ML-r2SCAN predicts that MnThO in P4/mmm has an estimated band gap of 0.00 eV.